{"formula": "Ba2SrZn", "sg": "Cmme, No. 67", "xc": "ML-r²SCAN", "bulk modulus K [GPa]": 12.4}
{"formula": "Ir5ZnAl4", "sg": "P4/mmm, No. 123", "xc": "ML-r²SCAN", "bulk modulus K [GPa]": 248}